Q: What does ML-r2SCAN give for non-crystalline Se-Hf-Si (19 at.% Hf and 7 at.% Si, balance Se) (remark: a learned potential made the glass)?
A: The static relative permittivity is 11.6.

Q: What does ML-r2SCAN give for BeHfB4 [Cmmm]?
A: The electrical resistivity at 300 K is 10.4 micro-ohm cm.

Q: What does ML-r2SCAN with HSE06 band edges give for Mg on In's site in ZnIn2SnP4 [I-42m] (in the growth that favours it most) (remark: further charges may be stable)?
A: The midgap formation energy is 0.41 eV.

Task: estimate the ML-r2SCAN+rVV10 result for Al2Zn3Se6 [C2].
Answer: ΔE_f -0.90 eV/atom